Estimates for ideal, clean interfaces

- trigonal CaMg₂As₂ (0001) on top of anti-Ruddlesden-Popper Ca₄P₂O (001): ML-estimated r2SCAN+rVV10 work of separation 0.9 J m⁻²